# ML estimates for real and hypothetical materials (not simulated directly)

With ML-DFT (r2SCAN), we obtain for Bi3YS6 (space group R-3) a Tr(κ_L)/3 of the isotopically pure material at 300 K (BTE, r2SCAN functional) of 1.24 W/m-K.

Calculations on K3Rb2TcO6 (space group C2/m, No. 12) (at 300 K) with ML-DFT (r2SCAN) yield a κ_lat without phonon-isotope scattering of 1.52 W/m-K.

With ML-DFT (r2SCAN), we obtain for ErBS3 (space group R3c, No. 161) a Tr(κ_L)/3 of the isotopically pure material at 300 K (BTE, r2SCAN functional) of 2.39 W/m-K.

Calculations on Zn2SiSe4 (space group I-42m, No. 121) with ML-r2SCAN+rVV10 yield a Tr(κ_L)/3 of the isotopically pure material at 300 K (BTE, r2SCAN functional) of 8.2 W/m-K.